Estimated by a model fitted to DFT

1. WC-type MoP(10-11)/cubic Cu<sub>3</sub>Au(110) stack: surrogate r2SCAN+rVV10 work of separation per unit area 3.1 J m-2
2. bcc Li(100)/orthorhombic Nb<sub>2</sub>B<sub>3</sub>(010) stack: surrogate r2SCAN+rVV10 work of separation per unit area 2.1 J m-2
3. tetragonal MgF<sub>2</sub>(100)/cubic Rb<sub>3</sub>AuO(110) stack: surrogate r2SCAN+rVV10 work of separation per unit area 0.3 J m-2
4. cubic FeRh(100)/orthorhombic ScAlN<sub>2</sub>(100) [wurtzite (11-20)] stack: surrogate r2SCAN+rVV10 (remark: this method failed a lab check: work of separation) work of separation per unit area 2.6 J m-2
5. orthorhombic Nb<sub>2</sub>C(100)/hexagonal CdS(10-10) stack: surrogate r2SCAN+rVV10 (remark: this method failed a lab check: work of separation) work of separation per unit area 2 J m-2
6. β-PbF<sub>2</sub>(111)/rhombohedral Al<sub>2</sub>O<sub>3</sub>(0001) stack: surrogate r2SCAN+rVV10 work of separation per unit area 1.5 J m-2
7. Zn(0001)/Ni<sub>2</sub>B(101) (CuAl2 structure) stack: surrogate r2SCAN+rVV10 (remark: this method has passed no lab check, and failed one on pairs that react) interface separation energy 3.1 J m-2
8. Cmcm VB(111) on Fm-3m PrH2(110): surrogate r2SCAN+rVV10 work of separation per unit area 2.1 J m-2
9. CuZn(110)/In<sub>2</sub>O<sub>3</sub>(11−20) (corundum structure) stack: surrogate r2SCAN+rVV10 (remark: this method failed a lab check: a work of adhesion's change between two substrates) interface separation energy 1.3 J m-2
10. orthorhombic Pd<sub>3</sub>S(001)/cubic CeO<sub>2</sub>(110) stack: surrogate r2SCAN+rVV10 (remark: this method failed a lab check: work of separation) work of separation per unit area 1.5 J m-2
11. cubic BeS(111)B/hexagonal WSe<sub>2</sub>(0001) stack: surrogate r2SCAN+rVV10 work of separation per unit area 0.5 J m-2
12. cubic MgRh<sub>2</sub>O<sub>4</sub>(100)/rhombohedral CuRhO<sub>2</sub>(01-12) stack: surrogate r2SCAN+rVV10 work of separation per unit area 2.2 J m-2
13. orthorhombic Sr<sub>3</sub>As<sub>4</sub>(110)/cubic CrN(100) stack: surrogate r2SCAN+rVV10 work of separation per unit area 1 J m-2
14. Ce(001) on Si2N2O(110) (sinoite structure): surrogate r2SCAN+rVV10 (remark: this method failed its lab check) interface separation energy 2.5 J m-2
15. Ce(111)/WO<sub>2</sub>(111) (tugarinovite structure) stack: surrogate r2SCAN+rVV10 (remark: this method has passed no lab check, and failed one on pairs that react) interface separation energy 2.6 J m-2
16. hexagonal Ho(10-10)/orthorhombic ScSi(010) stack: surrogate r2SCAN+rVV10 work of separation per unit area 2.1 J m-2
17. rutile RuO<sub>2</sub>(101)/cubic Ba<sub>3</sub>SnO(100) stack: surrogate r2SCAN+rVV10 work of separation per unit area 2.2 J m-2
18. hexagonal BaAg<sub>5</sub>(0001)/trigonal NiTe<sub>2</sub>(0001) stack: surrogate r2SCAN+rVV10 work of separation per unit area 1.2 J m-2
19. Im-3m Ra(110) on P-62m TaN(10-11): surrogate r2SCAN+rVV10 work of separation per unit area 1.5 J m-2
20. cubic Fe(110)/tetragonal Ta<sub>3</sub>B<sub>2</sub>(111) stack: surrogate r2SCAN+rVV10 work of separation per unit area 4.9 J m-2
21. tetragonal SrGa<sub>4</sub>(112)/tetragonal TiAl(001) stack: surrogate r2SCAN+rVV10 work of separation per unit area 3.2 J m-2
22. I4/mmm TiAl3(001) on Pbcn Rh2O3(100): surrogate r2SCAN+rVV10 (remark: this method failed a lab check: work of separation) work of separation per unit area 4.3 J m-2
23. tetragonal Hf<sub>3</sub>Te<sub>2</sub>(001)/rhombohedral MgTiO<sub>3</sub>(01-12) stack: surrogate r2SCAN+rVV10 (remark: this method failed a lab check: work of separation) work of separation per unit area 0.4 J m-2
24. P42/nmc ZrO2(100) on P-3m1 BaMg2P2(0001): surrogate r2SCAN+rVV10 work of separation per unit area 1.8 J m-2